A fitted model's guesses for possibly hypothetical materials

With ML-DFT-r2SCAN, we obtain for the (20-21) facet of TbNi3Cu2 in P6/mmm a surface formation energy of 1.89 J m⁻².

With ML-DFT-r2SCAN, we obtain for a neutral vacant aluminum site in cadmium aluminum oxide in P-1 (Al-rich) a formation energy E_f of 12.27 eV.

Calculations on an amorphous SiO2/HfO2 stack with an oxide layer whose cations are 75% terbium and 25% cerium with ML-DFT-r2SCAN (remark: a learned potential made the glass; this method failed a lab check; the HfO2 is largely crystalline) yield a change in threshold voltage of -0.453 V.

With ML-r²SCAN+U, we obtain for Lu9Mg6Sc9O32 in P-1 a heat of formation of -3.66 eV atom⁻¹.